# Surrogate-model predictions

ML-r2SCAN+rVV10 with HSE06 band edges run on Sn(100) on MgSiN2(100) (β-NaFeO2 structure) finished: φBn = 3.16 eV